Surrogate-model predictions

[ML-estimated r2SCAN+rVV10] X2 oxyorthosilicate-structured Y2SiO5(−111) covered by Fe(110) (remark: this method failed a lab check: a work of adhesion's change between two substrates): interfacial work of separation = 1.38 J/m^2
[ML-estimated r2SCAN+rVV10] YAg(110) [Pm-3m] on a Bi2Ru2O7(110) [Fd-3m] substrate: interfacial work of separation = 4.13 J/m^2
[ML-estimated r2SCAN+rVV10] I4/mmm Y2BiO2(103) on Fm-3m Ag(111): interfacial work of separation = 1.15 J/m^2
[ML-estimated r2SCAN+rVV10] FeCo(110) [Pm-3m] on an Ac(110) [Fm-3m] substrate: interfacial work of separation = 2.54 J/m^2
[ML-estimated r2SCAN+rVV10] Pm-3m TmAu(110) on Fddd TiGe2(010): interfacial work of separation = 2.25 J/m^2
[ML-estimated r2SCAN+rVV10] CsGeI3(11-20) [R3m] on a CdSnAs2(110) [I-42d] substrate: interfacial work of separation = 0.35 J/m^2
[ML-estimated r2SCAN+rVV10] Ir3Si4(100) [Pnma] on a SnO2(101) [P42/mnm] substrate (remark: this method failed a lab check: work of separation): interfacial work of separation = 3.13 J/m^2
[ML-estimated r2SCAN+rVV10] Pt2B(10-10) [P63/mmc] on a NbIr(110) [P4/mmm] substrate: interfacial work of separation = 4.61 J/m^2
[ML-estimated r2SCAN+rVV10] ThNi2(0001) [P6/mmm] on a W(110) [Pm-3n] substrate: interfacial work of separation = 5.19 J/m^2
[ML-estimated r2SCAN+rVV10] C49-structured HfSi2(101) covered by Rh(111) (remark: this method has passed no lab check, and failed one on pairs that react): interfacial work of separation = 4.59 J/m^2
[ML-estimated r2SCAN+rVV10] MnP-structured IrSi(011) covered by NiAl(110) (remark: this method has passed no lab check, and failed one on pairs that react): interfacial work of separation = 2.92 J/m^2
[ML-estimated r2SCAN+rVV10] PbF2(111) [Fm-3m] on a RbErS2(0001) [R-3m] substrate: interfacial work of separation = 0.28 J/m^2